Sr4Te5As6Se6S2 (C2), interstitial H; an ML model of the study of a defect (r2SCAN+rVV10, against HSE06's band edges) (remark: further charges may be stable); defect's formation energy in mid-gap, under the growth that favours it: 1.2 eV
Na$_{7}$LiSc$_{8}$Pa$_{4}$Se$_{24}$ (C2/m); ML-HSE06; electronic permittivity: 6.1
Bi (C2/m), dilute Mn solute; ML-r2SCAN+rVV10; heat of solution from its element: 0.7 eV
Ga$_{2}$Se$_{3}$ (digallium triselenide) (Cc), point defect Si$_\text{Ga}$, in the growth regime where the defect forms most readily; ML-r2SCAN with HSE06 band edges (remark: further charges may be stable); formation energy with Fermi level in mid gap: 0.7 eV
SrMg$_{2}$As$_{2}$ (R3m), (11-20) surface plane, from the bulk band edges; ML-HSE06; ionization potential: 4.5 eV
P10H11CdNO8 (P21/c, monoclinic); ML-r2SCAN+rVV10; hole mass: 3 m_e
GeN2 (Pa-3), at 300 K; ML-r²SCAN; isotopically pure lattice thermal conductivity: 91 W/(m K)
MgCdTe2 (P-4m2), Tl on Mg's site; an ML model of the study of a defect (r2SCAN+rVV10, against HSE06's band edges, with one trapped carrier's self-interaction removed) (remark: further charges may be stable); defect's formation energy in mid-gap, under the growth that favours it: 0.6 eV
calcium ferrite-type strontium indium oxide, point defect Zn$_\text{In}$, in the growth regime where the defect forms most readily; ML-r2SCAN with HSE06 band edges (remark: further charges may be stable); formation energy with Fermi level in mid gap: 1.1 eV
CuCoSn4 (I422); ML-r²SCAN; bulk modulus: 84 GPa
PbZrO$_{3}$/BaHf$_{0.5}$Sn$_{0.5}$O$_{3}$ heterojunction, coherently strained to (001)-oriented SrZr$_{0.5}$Hf$_{0.5}$O$_{3}$; an ML model of a dielectric-dependent hybrid with spin–orbit coupling (remark: this method failed a lab check); hole barrier from the first layer into the second: 1.3 eV
CuAlS$_{3}$ (R-3), (0001) surface plane; ML-r2SCAN+rVV10; ionization potential: 6.2 eV
V$_{2}$Si$_{7}$Ag$_{7}$Ge$_{7}$SbAs$_{21}$ (Cm), (010) surface plane; an ML model of the study of adsorption in HSE06+D4 (starting from r2SCAN's structures); adsorption energy of CO by HSE06+D4: -0.8 eV
SrCuO$_{2}$ (P3m1); ML-PBEsol; shear modulus: 28 GPa
ZnSn$_{2}$O$_{5}$ (Cmcm), point defect Al$_\text{Sn}$; ML-HSE06 (remark: further charges may be stable); transition level above valence band (+1/0): 0.5 eV
AgMnPuCl$_{6}$ (R-3); ML-r2SCAN+rVV10; shear modulus: 10 GPa